compound  symmetry  case  method  remark  result
CuGa$_{5}$Te$_{8}$  C2  -  ML-r2SCAN+rVV10  -  shear modulus 23.3 GPa
Hg$_{3}$CdS$_{4}$  Pmn2$_{1}$  $\mathrm{In_{Cd}}$ defect, under the most favorable growth conditions for the defect  ML-r2SCAN+rVV10 with HSE06 band edges  further charges may be stable  defect formation energy with E$_{F}$ halfway between the VBM and CBM -0.55 eV
Gd$_{3}$Ti$_{3}$Cl  Cmcm  -  ML-r2SCAN  -  plasma frequency 1.81 eV
amorphous Ge35S31Te34  -  -  ML-r2SCAN  a learned potential made the glass  zero-frequency dielectric constant 15.2
Ba2ScCl7  P21  -  ML-r2SCAN+rVV10  -  shear modulus 13.0 GPa
NaAlO2  R-3m  Li on Al's site  ML-HSE06  further charges may be stable  (1+/0) donor level above the valence band 0.52 eV
CoSb  P6/mmm  Co and Sb on each other's sites, charge: 0  ML-r2SCAN  -  formation energy of a close antisite pair 4.53 eV
Pr4PdO7  C2/m  -  ML-r2SCAN+rVV10  -  average electron effective mass 0.56 m_0
Zr$_{5}$Ru$_{4}$B  Cmcm  -  ML-r2SCAN  -  E$_{form}$ -0.67 eV atom⁻¹
β-Al0.5In0.25Ga1.25O3/β-Al0.75In0.25GaO3 on β-Al0.5In0.5GaO3(001)  -  -  an ML model of a dielectric-dependent hybrid + spin-orbit coupling  this method failed a lab check  hole barrier from β-Al$_{0.5}$In$_{0.25}$Ga$_{1.25}$O$_{3}$ into β-Al$_{0.75}$In$_{0.25}$GaO$_{3}$ 0.10 eV
LiNpSb$_{2}$  P4/nmm  -  ML-r2SCAN  -  estimated energy band gap 0.00 eV
Pm$\bar{3}$m AuZn(100)/Fdd2 Sr$_{3}$P$_{4}$(100) interface, fit 3  -  -  ML-r2SCAN+rVV10  this method failed a lab check  work of separation W$_{sep}$ 1.64 J m-2